Learned estimates of DFT results for real and hypothetical materials

We ran ML-r2SCAN on SrY2ZrO6 [#146] and found that its maximum longitudinal phonon frequency at the Gamma point is 656 1/cm.